Surrogate-model predictions

Formula, System, Functional, Remark, Result
4H-carborundum, Ag_C-Ag_C, estimated hybrid DFT (HSE06), shallow levels aren't counted, ε(-/2-) − E_v 1.89 eV
cubic yttrium(III) oxide, C_O-Mo_Y, ML-predicted hybrid DFT (HSE06), shallow levels aren't counted, ε(2-/3-) − E_v 5.65 eV
GaN (gallium(III) nitride), Nb_Ga-Y_Ga, ML-hybrid DFT (HSE06), shallow levels aren't counted, ε(2+/+) − E_v 2.1 eV
monoclinic zirconium oxide, Hf_Zr-C_i, surrogate hybrid DFT (HSE06), shallow levels aren't counted, ε(4+/+) − E_v 2.81 eV